Neural-network predictions (not calculations):

When Ba3AuCo4 (space group Immm) is calculated with ML-r2SCAN+rVV10, the electronic DOS at the Fermi energy is 0.468 per eV per atom.
We ran ML-DFT-r2SCAN on Ca3Sc2Ga4Si9 (space group P-3m1) and found that its electronic DOS at the Fermi energy is 0.228 per eV per atom.
When Tc4Os3Al (space group P-6m2) is calculated with ML-DFT-r2SCAN, the electronic DOS at the Fermi energy is 0.681 per eV per atom.
We ran ML-DFT-r2SCAN on Al3Ga5Ge3Rh2Au2 (space group Cmmm) and found that its electronic DOS at the Fermi energy is 0.289 per eV per atom.
When Nb2MoCo (space group Fm-3m) is calculated with ML-DFT-r2SCAN, the electronic DOS at the Fermi energy is 0.606 per eV per atom.
When Tl6SiNi3Se4 (space group Pmc21) is calculated with ML-DFT-r2SCAN, the electronic DOS at the Fermi energy is 0.151 per eV per atom.
When Ti5Ga (space group Amm2) is calculated with ML-DFT-r2SCAN, the electronic DOS at the Fermi energy is 0.79 per eV per atom.
When Sc4PdGa2 (space group R-3m) is calculated with ML-DFT-r2SCAN, the electronic DOS at the Fermi energy is 0.590 per eV per atom.